Values estimated by a neural network for real and hypothetical materials (not first-principles results):

## In4As3P (space group P-43m), C on P's site, in the growth that favours it most
ML-r2SCAN+rVV10 with HSE06 band edges results
remark: further charges may be stable
defect formation energy at the valence band maximum (q = -1): 3.0 eV

## ordered Cd₀.₁₂₅Zn₀.₈₇₅Se (space group F-43m), Zn-site Li (Li_Zn), optimal growth conditions for forming the defect
ML-r2SCAN with HSE06 band edges results
remark: further charges may be stable
defect formation energy at the valence band maximum (q = -1): 1.0 eV

## BaMgTeF (space group R3m), F-on-Te antisite defect (F_Te), optimal growth conditions for forming the defect
ML-r2SCAN with HSE06 band edges results
remark: further charges may be stable
defect formation energy at the valence band maximum (q = -1): 3.1 eV

## BaMg3TiN4 (space group Cm), Pm on Mg's site, in the growth that favours it most
ML-r2SCAN with HSE06 band edges results
remark: further charges may be stable
defect formation energy at the valence band maximum (q = -1): 5.5 eV

## MgTi2O2(PO4)2 (space group P21/c), Ti vacancy, in the growth that favours it most
ML-r2SCAN with HSE06 band edges results
remark: further charges may be stable
defect formation energy at the valence band maximum (q = -1): 8.7 eV

## lead uranate (space group Pbcm), U-site Nb (Nb_U), optimal growth conditions for forming the defect
ML-r2SCAN with HSE06 band edges results
remark: further charges may be stable
defect formation energy at the valence band maximum (q = -1): 2.8 eV

## scandium oxychloride (space group Pmmn), O-site N (N_O), optimal growth conditions for forming the defect
ML-r2SCAN+rVV10 with HSE06 band edges results
remark: further charges may be stable
defect formation energy at the valence band maximum (q = -1): 4.1 eV

## CuP₂Se (space group Pbca), Se-site As (As_Se), optimal growth conditions for forming the defect
ML-r2SCAN+rVV10 with HSE06 band edges results
remark: further charges may be stable
defect formation energy at the valence band maximum (q = -1): 1.8 eV

## sillenite Bi₁₂TiO₂₀, Bi-on-Ti antisite defect (Bi_Ti), optimal growth conditions for forming the defect
ML-r2SCAN with HSE06 band edges results
remark: further charges may be stable
defect formation energy at the valence band maximum (q = -1): 2.4 eV

## BGa₃P₄ (space group P-43m), P-on-Ga antisite defect (P_Ga), optimal growth conditions for forming the defect
ML-r2SCAN with HSE06 band edges results
remark: further charges may be stable
defect formation energy at the valence band maximum (q = -1): 4.0 eV

## PdGe₂O₆ (space group C2/c), Ge-site Ga (Ga_Ge), optimal growth conditions for forming the defect
ML-r2SCAN with HSE06 band edges results
remark: further charges may be stable
defect formation energy at the valence band maximum (q = -1): 2.7 eV

## zinc beryllium tin selenide (Zn₂BeSnSe₄) (space group I-4), Sn-site Al (Al_Sn), optimal growth conditions for forming the defect
ML-r2SCAN with HSE06 band edges results
remark: further charges may be stable
defect formation energy at the valence band maximum (q = -1): 1.8 eV

## strontium aluminum antimonide (Sr₃AlSb₃) (space group Cmce), Sb-site Zn (Zn_Sb), optimal growth conditions for forming the defect
ML-r2SCAN+rVV10 with HSE06 band edges results
remark: further charges may be stable
defect formation energy at the valence band maximum (q = -1): 2.5 eV

## RbBa₄(BO₃)₃ (space group Ama2), Ba-site Tb (Tb_Ba), optimal growth conditions for forming the defect
ML-r2SCAN with HSE06 band edges results
remark: further charges may be stable
defect formation energy at the valence band maximum (q = -1): 6.9 eV

## ordered Ga₀.₂₅Al₀.₇₅P (space group P-43m), Ga-site Mg (Mg_Ga), optimal growth conditions for forming the defect
ML-r2SCAN with HSE06 band edges results
remark: further charges may be stable
defect formation energy at the valence band maximum (q = -1): 1.8 eV

## SrGa2S4 (space group P1), interstitial Ga, in the growth that favours it most
ML-r2SCAN with HSE06 band edges results
remark: further charges may be stable
defect formation energy at the valence band maximum (q = -1): 5.3 eV